Output of a DFT surrogate for known or invented materials (not calculations).

La2Te2Zn (space group Cmc21) by ML-r²SCAN+rVV10 → vibrational free energy (1000 K) -515 meV/atom
CaCuPb$_2$F$_8$ (space group #65) by ML-r²SCAN+U → vibrational free energy (1000 K) -367 meV/atom
Pa$_2$N$_3$I (space group #12) by ML-r²SCAN+rVV10 → vibrational free energy (1000 K) -301 meV/atom
Y$_2$PdVO$_6$ (space group #14) by ML-r²SCAN+U → vibrational free energy (1000 K) -228 meV/atom
Bi$_2$Te$_2$Se (space group #160) by ML-r²SCAN+rVV10 → vibrational free energy (1000 K) -564 meV/atom
Ca$_7$Dy$_7$Ag$_7$Ge$_{13}$ (space group #164) by ML-DFT-r2SCAN → vibrational free energy (1000 K) -461 meV/atom
Cu$_2$TiFe (space group #225) by ML-DFT-r2SCAN → vibrational free energy (1000 K) -370 meV/atom
Mo4Se7 (space group P1) by ML-r²SCAN+U → vibrational free energy (1000 K) -352 meV/atom
ScCo$_2$ (space group #227) by ML-DFT-r2SCAN → vibrational free energy (1000 K) -357 meV/atom
MgGaSbO (space group #5) by ML-DFT-r2SCAN → vibrational free energy (1000 K) -343 meV/atom
AuV(PO$_4$)$_2$ (space group #12) by ML-DFT-r2SCAN → vibrational free energy (1000 K) -165 meV/atom
Zn$_3$As$_2$ (space group #206) by ML-DFT-r2SCAN → vibrational free energy (1000 K) -453 meV/atom